Calculated results with some random noise added

Formula  Symmetry  Case  Theory  Result
monoclinic hafnium dioxide  -  niobium substitutional on hafnium (Nb(Hf))  approximate DFT-HSE06  trap level E_t − E_v (0/-1) 4.3 eV
α-Al2O3  R-3c  Cl on O's site next to Ga on Al's site  approximate DFT-HSE06  trap level E_t − E_v (+1/-1) 6.34 eV